Estimates, from a fitted model

For each compound: ML-estimated cell parameter a [nm]; ML-estimated elastic modulus [gigapascals]
MnAlInTe$_{4}$ [I-4, #82] is 0.6169 38.2
ScNdV$_{2}$O$_{8}$ [I4$_{1}$/amd, #141] is 0.724 126
Nd$_{0.05}$Y$_{0.95}$B$_{5.7}$ [Pm-3m, #221] is 0.4166 201
Sm$_{2}$Ge$_{2}$Se$_{2}$O$_{5}$ [I4/mmm, #139] is 0.5908 100
NaRu$_{5}$ [P6/mmm, #191] is 0.4883 236
Ca$_{4}$LaBiO [I4mm, #107] is 0.5164 70
Ba$_{6}$Cu$_{11}$Fe$_{2}$O$_{26}$ [P-3m1, #164] is 0.726 95
CaTeMoO$_{6}$ [P-31c, #163] is 0.5378 76